ML estimates for materials that may not exist (not simulated directly).

Compound	Space group	Functional	Electron effective mass [m₀]
CdAlSbSe	No. 31	ML-DFT (r2SCAN)	0.120